This document contains no calculations or measurements, only machine-learned estimates of what each named method would give. Some random noise has been added.

Property: dopant segregation energy (positive if the dopant prefers the semiconductor interior to every interface site); system: Se at a site normally held by Si at the buried interface of Cr3Si-covered Si(110) (remark: an idealized interface); ML-r2SCAN meta-GGA value: -2.14 eV.
Evaluating the incremental binding energy (separate cluster and interstitial minus the combined complex, all neutral) for a single Zn interstitial held at the vacancy-dopant cluster Bi3V in diamond-cubic Ge (Fd-3m) with ML-HSE06 hybrid DFT gives about 2.40 eV.
The value we adopt for the ML-HSE06 hybrid DFT binding energy Eb (neutral defects, energy released on pairing) of the (v_Zn–Bᵢ) defect complex in InGaZnO₄ (indium gallium zinc oxide) (P2/m, ordered mixed crystal) is about 6.6 eV.
Q: What is the ML-HSE06 hybrid DFT binding energy of the complex (> 0 is attractive) for neutral pair from neutral constituents for the Zr-S pair (Zr_La–Sᵢ) in hexagonal La₂O₃? A: 4.3 eV.
